Surrogate-model predictions

{"compound": "HfRu(111)/BaNbO3(111) interface", "method": "ML-estimated r2SCAN+rVV10", "work of separation per unit area [J/m2]": 3.19}
{"compound": "Li(110)/Sn-ended 211 MAX-type Ti2SnC(0001) interface", "method": "ML-estimated r2SCAN+rVV10", "remark": "this method has passed no lab check, and failed one on pairs that react", "interface separation energy [J/m2]": 2.28}
{"compound": "Os(0001)/GaF3(01-12) interface", "method": "ML-estimated r2SCAN+rVV10", "remark": "this method failed a lab check: work of separation", "work of separation per unit area [J/m2]": 0.84}
{"compound": "TaP(101)/Sm2O2S(01-11) interface", "method": "ML-estimated r2SCAN+rVV10", "remark": "this method failed a lab check: work of separation", "work of separation per unit area [J/m2]": 1.4}
{"compound": "Pt(110)/V2GaC(0001) interface", "method": "ML-estimated r2SCAN+rVV10", "work of separation per unit area [J/m2]": 5.95}
{"compound": "TiSi2(001) [Fddd]/MnPt(001) interface", "method": "ML-estimated r2SCAN+rVV10", "work of separation per unit area [J/m2]": 3.59}
{"compound": "Ga(010)/rock salt-type ScN(001) interface", "method": "ML-estimated r2SCAN+rVV10", "remark": "this method failed its lab check", "interface separation energy [J/m2]": 0.92}
{"compound": "CdAs2(100)/Si2N2O(110) interface", "method": "ML-estimated r2SCAN+rVV10", "work of separation per unit area [J/m2]": 1.05}
{"compound": "Fm-3m VH2(110) on Im-3m Na(110)", "method": "ML-estimated r2SCAN+rVV10", "work of separation per unit area [J/m2]": 0.87}
{"compound": "SnO2(101)/GdScO3(110) interface", "method": "ML-estimated r2SCAN+rVV10", "work of separation per unit area [J/m2]": 2.32}
{"compound": "Pm-3m TiRe(100) on I4/mmm La2BiO2(103)", "method": "ML-estimated r2SCAN+rVV10", "work of separation per unit area [J/m2]": 2.25}
{"compound": "Sc3InN(110)/Cu2CdGeTe4(103) interface", "method": "ML-estimated r2SCAN+rVV10", "remark": "this method failed a lab check: work of separation", "work of separation per unit area [J/m2]": 2.19}
{"compound": "Tc(0001)/MoP(10-10) interface", "method": "ML-estimated r2SCAN+rVV10", "work of separation per unit area [J/m2]": 4.28}
{"compound": "Ni3N(10-11)/Na2O(111) interface", "method": "ML-estimated r2SCAN+rVV10", "remark": "this method failed a lab check: work of separation", "work of separation per unit area [J/m2]": 1.23}
{"compound": "Mg(0001)/YB-ended aluminium diboride-type YB2(11−21) interface", "method": "ML-estimated r2SCAN+rVV10", "remark": "this method has passed no lab check, and failed one on pairs that react", "interface separation energy [J/m2]": 1.76}
{"compound": "Pnma PdSi(011) on R3m NiS(11-20)", "method": "ML-estimated r2SCAN+rVV10", "work of separation per unit area [J/m2]": 1.76}
{"compound": "SrPd5(10-10)/Sb2Te(0001) interface", "method": "ML-estimated r2SCAN+rVV10", "work of separation per unit area [J/m2]": 2.45}
{"compound": "Li3Sb(110)/cubic C(111) interface", "method": "ML-estimated r2SCAN+rVV10", "work of separation per unit area [J/m2]": 2.53}
{"compound": "LuRh2(100)/BaSe(100) interface", "method": "ML-estimated r2SCAN+rVV10", "remark": "this method failed a lab check: work of separation", "work of separation per unit area [J/m2]": 1.22}
{"compound": "P63/mmc Ti2GaN(10-11) on Pa-3 MgSe2(100)", "method": "ML-estimated r2SCAN+rVV10", "remark": "this method failed a lab check: work of separation", "work of separation per unit area [J/m2]": 2.24}
{"compound": "ThP(100)/LaZn5(10-10) interface", "method": "ML-estimated r2SCAN+rVV10", "work of separation per unit area [J/m2]": 1.87}
{"compound": "Ti2GaN(0001)/Li(100) interface", "method": "ML-estimated r2SCAN+rVV10", "work of separation per unit area [J/m2]": 2.01}
{"compound": "Pt2B(10-10)/CaSnF6(01-12) interface", "method": "ML-estimated r2SCAN+rVV10", "remark": "this method failed a lab check: work of separation", "work of separation per unit area [J/m2]": 0.64}
{"compound": "Y4C5(110)/CaMg2As2(0001) interface", "method": "ML-estimated r2SCAN+rVV10", "remark": "this method failed a lab check: work of separation", "work of separation per unit area [J/m2]": 1.12}